MnGe2Se4S2 (Cc); ML-r2SCAN+rVV10; distance to the next conduction band of its spin: 0.05 eV